Estimated by a model fitted to DFT

The nearest-neighbour configuration of Ti on the Si sublattice and Re on the Hf sublattice in hafnon, HfSiO4 was studied in ML-predicted HSE06 (remark: shallow levels aren't counted), where its energy of the +1/0 transition below the conduction band bottom equals 3.35 eV. Within estimated HSE06, Be replacing a Hf atom next to a S atom occupying an O site in monoclinic HfO2 (space group P21/c) (remark: shallow levels aren't counted) is found to have a +6/+4 thermodynamic level below the CBM of 5.03 eV.